{"compound": "triclinic C21H14BrClP2", "space_group": "P-1", "method": "ML-r2SCAN+rVV10", "hole mass [m_e]": 8.9}
{"compound": "NaAgSrCl4", "space_group": "Imma", "method": "ML-r2SCAN+rVV10", "hole mass [m_e]": 3.7}
{"compound": "trigonal TlInF6", "space_group": "P-31c", "method": "ML-r2SCAN meta-GGA", "hole mass [m_e]": 5.7}
{"compound": "orthorhombic LiBaMnO4", "space_group": "Imma", "method": "ML-r2SCAN+U", "hole mass [m_e]": 3.7}
{"compound": "LaBeB3O7", "space_group": "Cmme", "method": "ML-r2SCAN+U", "hole mass [m_e]": 2.59}
{"compound": "Ba2RhSbS5", "space_group": "Pnma", "method": "ML-r2SCAN+rVV10", "hole mass [m_e]": 3.6}
{"compound": "Ra8Sb4O17", "space_group": "Cm", "method": "ML-HSE06 with spin–orbit coupling", "hole mass [m_e]": 2.57}
{"compound": "orthorhombic Ba2CdSe3", "space_group": "Pnma", "method": "ML-r2SCAN meta-GGA", "hole mass [m_e]": 1.17}
{"compound": "monoclinic Sr3Y2UN6", "space_group": "C2/m", "method": "ML-r2SCAN meta-GGA", "hole mass [m_e]": 1.23}
{"compound": "rhombohedral Li2ScNpO6", "space_group": "R3", "method": "ML-r2SCAN meta-GGA", "hole mass [m_e]": 3.6}
{"compound": "cubic ordered K0.5Li0.5Ba0.5Ca0.5H3", "space_group": "F-43m", "method": "ML-r2SCAN meta-GGA", "hole mass [m_e]": 0.96}
{"compound": "Na2CaPd2O6", "space_group": "C2/m", "method": "ML-r2SCAN meta-GGA", "hole mass [m_e]": 3.3}